Q: What does ML-HSE06+SOC give for AlAs0.875Sb0.125/Zn0.5625Cd0.4375S on In0.125Ga0.875As(001) (remark: this method failed a lab check)?
A: The electron barrier from AlAs0.875Sb0.125 into Zn0.5625Cd0.4375S is -0.5 eV.

Q: What does an ML model of a learned potential give for a-Ge-S-Se (14 at.% S and 5 at.% Se, balance Ge)?
A: The specific mass is 4.6 g cm⁻³.

Q: What does ML-r2SCAN give for Pd5BiAl(11-20) surface [No. 148]?
A: The work function is 4.5 eV.

Q: What does ML-r2SCAN give for an amorphous SiO2–HfO2 dielectric stack incorporating a layer of Yb–Ga–O with cation fractions of 75% Yb and 25% Ga (remark: a learned potential made the glass; this method failed a lab check; the HfO2 is largely crystalline)?
A: The V_t shift is -0.18 V.

Q: What does ML-r2SCAN give for a-Si-Mg-Ta-O (cation ratio Si:Mg:Ta = 86:9:5) (remark: a learned potential made the glass)?
A: The predicted E_g (with band tails) is 4.2 eV.

Q: What does ML-r2SCAN+U give for Mg6V3Ge2Bi2O19 [No. 12]?
A: The hole effective mass is 12 mₑ.

Task: estimate the ML-r2SCAN+rVV10 result for Ru(0001) on Ta2C(01−11) (anti-CdI2 structure) (remark: this method failed a lab check).
Answer: interfacial cleavage energy 4.8 J/m^2

Q: What does ML-r2SCAN+rVV10 give for PbPtSe4 [C2/m]?
A: The unscreened plasma frequency is 1.2 eV.

Task: estimate the ML-r2SCAN+rVV10 result for a-Ti-Y-Se (15 at.% Y and 14 at.% Se, balance Ti) (remark: a learned potential made the glass).
Answer: Young's modulus E 80 GPa

Q: What does an ML model of the study of adsorption in HSE06 (starting from r2SCAN+rVV10's structures) give for La2RhAu(110) surface [No. 38]?
A: The S adsorption energy (HSE06) is -2.8 eV.

Task: estimate the ML-r2SCAN+rVV10 with HSE06 band edges result for Te_Sb in Ca3ScAlSb4 [No. 161] (remark: further charges may be stable).
Answer: (+/0) level relative to the valence band maximum 0.6 eV

Task: estimate the ML-r2SCAN+rVV10 result for H17C18Br3O7 [I41/a].
Answer: electron effective mass 10 mₑ